This document contains no calculations or measurements, only machine-learned estimates of what each named method would give. Some random noise has been added.

When Co(0001) bonded to Sr-terminated SrHfO3(101) (orthorhombic perovskite type) with a sheet density of 8.3e14 S atoms per cm² in between (remark: this method failed a lab check: a work of adhesion's change between two substrates) is treated with surrogate r2SCAN+rVV10, the relaxed separation energy per unit area is 0.8 J/m².
What does surrogate r2SCAN give for the work of separation of a film of Pt(111) on Ga2O3(100) (β-gallia structure) with 3/4 ML of C at the interface (remark: not checked against measurements)? 0.22 J/m².
The surrogate r2SCAN prediction for the interfacial work of separation of Ag(111) on TiN(110) (rock salt type) with N at an areal density of 7.3 nm^-2 trapped beneath the film (remark: not checked against measurements) is 1.1 J/m².
For the interfacial work of separation for Re(0001) in contact with MoSi2(001) (molybdenum disilicide type) across an interface containing 0.45 ML of S (remark: not checked against measurements), the surrogate r2SCAN value is about 0.6 J/m².
Method: surrogate r2SCAN+rVV10; property: relaxed work of separation; structure: a layer of Ir(001) on a substrate of TiO2-terminated BaTiO3(001) (cubic perovskite type) with P at 6.3 atoms per nm² sandwiched between them (remark: this method failed a lab check: a work of adhesion's change between two substrates); value: 1.04 J/m².
In the surrogate r2SCAN+rVV10 description of a layer of Cu(001) on a substrate of Al-terminated V2AlC(0001) (211 MAX type) with an amount of C equivalent to 1/3 ML sandwiched between them (remark: this method has passed no lab check, and failed one on pairs that react), the interfacial work of separation is 3.2 J/m².
